Estimated by a model fitted to DFT

monoclinic ZrO2 (P21/c), lutetium in place of one zirconium atom beside substitutional boron on the zirconium sublattice by ML-estimated HSE06 → fixed-charge binding energy (q = -2) 0.16 eV
ferroelectric orthorhombic HfO2, substitutional Ta on the Hf sublattice beside a Se atom occupying an O site by ML-HSE06 (remark: shallow levels aren't counted) → energy of the +5/+3 transition above the valence band top 0.9 eV
Al2O3 (C2/m), S migration by the vacancy mechanism, θ-phase, on O's site, paired with a vacancy of O, charge -2 by ML-estimated r2SCAN → energy barrier for diffusion (excluding formation) 4.54 eV
4H-SiC (P63mc), Ti on Si's site next to interstitial Mn by estimated HSE06 (remark: shallow levels aren't counted) → energy of the +2/+1 transition above the valence band top 1.01 eV
h-BN, one S atom in place of a host N atom as a nearest neighbour of a single Ga atom replacing N by ML-HSE06 → binding energy for Ga_N(-1) + S_N(+1) → Ga_N–S_N(0) 1.42 eV
monoclinic Ga2O3, Cl on O's site next to Nb on Ga's site by surrogate HSE06 → complex binding energy with E_F at the host's own trapped hole's level -1 eV
Au, substitutional F on the Au sublattice diffusing with a Au vacancy, fcc by ML-estimated r2SCAN → rate-limiting migration barrier 0.39 eV
rutile GeO2, As_Ge-Mg_Ge complex by estimated HSE06 (remark: shallow levels aren't counted) → 0/-1 level, VBM-referenced 0.85 eV
wurtzite ZnO, Be interstitial next to an extra, interstitial C atom by ML-HSE06 → binding energy (positive if they attract) (Be_i(+2) + C_i(0) + e⁻ → Be_i–C_i(+1)) 0.8 eV
hafnon, HfSiO4, As occupying one Si site immediately neighbouring the Cu-on-Hf substitution by ML-predicted HSE06 → fixed-charge binding energy for As_Si(-3) + Cu_Hf(-3) → As_Si–Cu_Hf(-6) -1.71 eV
low quartz (SiO2), nearest-neighbor pair of a Cr_i interstitial and Zr replacing a Si atom by ML-predicted HSE06 (remark: shallow levels aren't counted) → transition level for +2/+1 relative to the VBM 2.41 eV
beta-Si3N4 (P63/m), B on Si's site next to interstitial Mn by estimated HSE06 → binding energy of the -1 complex 0.55 eV
wurtzite GaN, P_Ga-Si_Ga pair by ML-estimated HSE06 → Fermi-level-dependent binding energy at mid-gap -0.94 eV
HfZrO4 (Pc), Fe_Zr-N_i pair, an ordered alloy by ML-predicted HSE06 → complex binding energy, Fe_Zr(-1) + N_i(0) → Fe_Zr–N_i(-1) 0.61 eV
wurtzite AlN, first-neighbour pair formed by Fe at a site normally held by Al and substitutional Be on the Al site by ML-HSE06 (remark: shallow levels aren't counted) → 0/-1 charge-state transition energy above the VBM 1.19 eV
fluorite CaF2, Si on F's site next to Zn on Ca's site by surrogate HSE06 → binding energy of the complex formed via Si_F(-2) + Zn_Ca(-2) → Si_F–Zn_Ca(-4) 0.04 eV